# Output of a DFT surrogate for materials that may not exist (not first-principles results)

Mg4FeC10 in P6/mmm
functional: ML-DFT (r2SCAN)
average sound velocity: 5.90 km/s

tetragonal Sn₂Zn₉Ge in I4/m
functional: ML-DFT (r2SCAN)
average sound velocity: 1.96 km/s

triclinic Al₂SiAg₂Bi₃O₁₂ in P1
functional: ML-r2SCAN+U
average sound velocity: 3.05 km/s

rhombohedral samarium oxyfluoride
functional: ML-DFT (r2SCAN)
average sound velocity: 3.36 km/s

triclinic BaNa₂P₂O₇ in P1̄
functional: ML-DFT (r2SCAN)
average sound velocity: 2.92 km/s

monoclinic Tl₄Sb₂Se₅ in P2₁/c
functional: ML-HSE06+D3
average sound velocity: 1.37 km/s

tetragonal Ga₅Mn₁₂BP₃C₆ in I4mm
functional: ML-DFT (r2SCAN)
average sound velocity: 4.12 km/s

cubic Bi₅Tb₃O₁₂ in I4̄3m
functional: ML-DFT (r2SCAN)
average sound velocity: 2.48 km/s

cubic IrTiP in F4̄3m
functional: ML-DFT (r2SCAN)
average sound velocity: 3.16 km/s

tetragonal CuZr₄Si in I422
functional: ML-DFT (r2SCAN)
average sound velocity: 2.73 km/s

orthorhombic Ga₂Rh₃Ti in Cmme
functional: ML-DFT (r2SCAN)
average sound velocity: 3.13 km/s

WMo2C3 in P63/mmc
functional: ML-DFT (r2SCAN)
average sound velocity: 5.16 km/s

rhombohedral Nb₂ScZnN₅ in R3̄m
functional: ML-DFT (r2SCAN)
average sound velocity: 4.34 km/s

tetragonal Rh₆Ba₂As₅ in I4/mmm
functional: ML-DFT (r2SCAN)
average sound velocity: 2.57 km/s

triclinic BaSbO₅P in P1̄
functional: ML-DFT (r2SCAN)
average sound velocity: 2.38 km/s

tetragonal BiGa₃CrLaBa₆O₁₅ in P4₂nm
functional: ML-DFT (r2SCAN)
average sound velocity: 3.21 km/s

YCd2P2 in P-3m1
functional: ML-DFT (r2SCAN)
average sound velocity: 2.80 km/s

tetragonal LaP₁₂IrO₃ in P4̄m2
functional: ML-DFT (r2SCAN)
average sound velocity: 3.27 km/s

orthorhombic GaPd₂Mg₂Sc in Pmc2₁
functional: ML-DFT (r2SCAN)
average sound velocity: 2.23 km/s

monoclinic Bi₂NiMg₈O₁₃ in C2/m
functional: ML-r2SCAN+U
average sound velocity: 4.12 km/s

cubic Zn₃Lu₂As₂P₁₀ in Ia3̄
functional: ML-DFT (r2SCAN)
average sound velocity: 3.47 km/s

tetragonal PdScTa₆ in I4/mmm
functional: ML-DFT (r2SCAN)
average sound velocity: 2.31 km/s

tetragonal Au₈Cu₄Ca in I4/mmm
functional: ML-DFT (r2SCAN)
average sound velocity: 1.59 km/s

orthorhombic Sn₂TaZr₂GeAs₃ in Cmm2
functional: ML-DFT (r2SCAN)
average sound velocity: 3.19 km/s

tetragonal Sc₅Zn₂Ge₃Ru₅Rh₅ in P4mm
functional: ML-DFT (r2SCAN)
average sound velocity: 3.40 km/s

orthorhombic Al₂Cu₂Pr in C222₁
functional: ML-DFT (r2SCAN)
average sound velocity: 3.01 km/s

triclinic Ge₅Rh₁₅O₈ in P1̄
functional: ML-DFT (r2SCAN)
average sound velocity: 2.86 km/s

monoclinic Au₂Y₃Ca₂ in C2/m
functional: ML-DFT (r2SCAN)
average sound velocity: 2.04 km/s

tetragonal Sn₅Ag₁₂Y₈Br₂₅ in I4/m
functional: ML-DFT (r2SCAN)
average sound velocity: 1.49 km/s

Ti6ZnNi in Fm-3m
functional: ML-DFT (r2SCAN)
average sound velocity: 3.26 km/s

monoclinic Fe₇B₂SbO₁₄ in P2₁
functional: ML-r2SCAN+U
average sound velocity: 3.92 km/s

triclinic C₁₆H₈Cl₃Cu₂F₄S₄As₄ in P1̄
functional: ML-r2SCAN+rVV10
average sound velocity: 1.77 km/s